Surrogate-model predictions for known or invented materials.

orthorhombic Sr<sub>7</sub>LaSb<sub>4</sub>TeAs (Cmce, orthorhombic) by ML-r²SCAN+rVV10 (remark: without LO-TO splitting) → highest optical phonon frequency at Γ 184 1/cm
monoclinic SrAl<sub>4</sub>O<sub>7</sub> (C2/c, monoclinic), Li<sub>Sr</sub> center by ML-HSE06 (remark: further charges may be stable) → ε(0/-) − E<sub>v</sub> 0.72 eV
CdV2O6 (Cmc21), (110) surface by ML-r²SCAN+U+rVV10 → valence band maximum below the vacuum level 7.92 eV
tetragonal Sc<sub>2</sub>ZrC<sub>4</sub> (P4/mmm, tetragonal) by ML-r²SCAN → G 91 GPa
orthorhombic Y<sub>2</sub>Rh<sub>2</sub>PdAuHg<sub>2</sub> (Pmmm, orthorhombic), (110) surface plane by ML-r²SCAN+rVV10 → WF 4.08 eV
tetragonal Ag<sub>2</sub>BeSnSe<sub>4</sub> (I-42m, tetragonal), In<sub>Se</sub> center, in the growth that favours it most by ML-r²SCAN+rVV10 with HSE06 band edges (remark: further charges may be stable) → formation energy for E<sub>F</sub> in the middle of the band gap 2.18 eV
monoclinic Na<sub>3</sub>Ni(PO<sub>4</sub>)<sub>2</sub> (C2/m, monoclinic) by ML-r²SCAN+U → free-carrier plasma frequency 0.82 eV
hexagonal Y (P6<sub>3</sub>/mmc, hexagonal), dilute Cr impurity by ML-r²SCAN → solution energy E<sub>sol</sub> (elemental solute reference) 0.89 eV
Ga-doped Cu at 700 K by ML-r²SCAN → Gibbs energy of GB segregation -0.22 eV
cubic KCaAgCl<sub>6</sub> (F-43m, cubic) by ML-r²SCAN+U+rVV10 → hole effective mass 3.11 m_e
Fe<sub>0.51</sub>B<sub>0.41</sub>Si<sub>0.08</sub> glass by ML-r²SCAN (remark: a learned potential made the glass; the modulus is about 15% above a fully relaxed glass's) → elastic modulus 226 GPa
PbTiO<sub>3</sub>/K<sub>0.5</sub>Na<sub>0.5</sub>SbO<sub>3</sub> grown on BiScO<sub>3</sub>(001) by an ML model of a dielectric-dependent hybrid + SOC (remark: this method failed a lab check) → barrier height for electrons going from PbTiO<sub>3</sub> to K<sub>0.5</sub>Na<sub>0.5</sub>SbO<sub>3</sub> -1.92 eV